Surrogate-model predictions

## BN (P63/mmc), Ru migration by the interstitial mechanism, hexagonal, charge +2
surrogate HSE06 results
migration enthalpy: 0.84 eV

## fluorite CaF2, mobile interstitial Hf with charge +4
ML-estimated r2SCAN results
kinetic barrier to long-range diffusion: 3.06 eV

## SiGe, interstitial Au in the 0 charge state, ordered zinc-blende
surrogate HSE06 results
migration enthalpy: 0.53 eV

## Ag (Fm-3m), F migration by the interstitial mechanism, fcc
estimated r2SCAN results
migration enthalpy: 0.3 eV